Approximate values from a learned model for materials that may not exist (not simulated directly).

According to ML-r2SCAN+rVV10 with HSE06 band edges, the ZrSiO4(110)/Sb2Se3(100) interface, lattice match 2 has a valence band offset E_v(ZrSiO4) − E_v(Sb2Se3) of -3.43 eV. According to ML-r2SCAN+rVV10 with HSE06 band edges, the BaSnF6(01-12)/MgSe(100) interface, lattice match 2 has a valence band offset E_v(BaSnF6) − E_v(MgSe) of -5.98 eV. According to ML-r2SCAN+rVV10 with HSE06 band edges, the WSe2(0001)/SnSe2(0001) interface has a valence band offset E_v(WSe2) − E_v(SnSe2) of 0.99 eV. At the ML-r2SCAN+rVV10 with HSE06 band edges level, the Mg3Sb2(0001)/ScTaO4(010) interface shows a valence band offset E_v(Mg3Sb2) − E_v(ScTaO4) of 4.93 eV. According to ML-r2SCAN+rVV10 with HSE06 band edges, the LaN(100)/Pb2ZrTiO6(100) [perovskite (110)] interface has a valence band offset E_v(LaN) − E_v(Pb2ZrTiO6) of 1.52 eV. According to ML-r2SCAN+rVV10 with HSE06 band edges, the CoAsS(010)/La2Zr2O7(110) interface has a valence band offset E_v(CoAsS) − E_v(La2Zr2O7) of 1.36 eV. At the ML-r2SCAN+rVV10 with HSE06 band edges level, the SnTe(110)/cubic C(111) interface shows a valence band offset E_v(SnTe) − E_v(C) of 1.44 eV. At the ML-r2SCAN+rVV10 with HSE06 band edges level, R-3m BaGeF6(01-12) on Fm-3m SrF2(111) shows a valence band offset E_v(BaGeF6) − E_v(SrF2) of -0.76 eV. At the ML-r2SCAN+rVV10 with HSE06 band edges level, the InGaN2(100) [wurtzite (11-20)]/hexagonal CuAlO2(10-10) interface shows a valence band offset E_v(InGaN2) − E_v(CuAlO2) of 0.03 eV. At the ML-r2SCAN+rVV10 with HSE06 band edges level, P-3m1 BaMg2Bi2(0001) on P-3m1 CaMg2As2(0001) shows a valence band offset E_v(BaMg2Bi2) − E_v(CaMg2As2) of 0.68 eV. At the ML-r2SCAN+rVV10 with HSE06 band edges level, the CdF2(111)/ZrS2(0001) interface shows a valence band offset E_v(CdF2) − E_v(ZrS2) of -2.36 eV. According to ML-r2SCAN+rVV10 with HSE06 band edges, the LiF(100)/SrTiO3(110) interface, lattice match 2 has a valence band offset E_v(LiF) − E_v(SrTiO3) of -2.73 eV.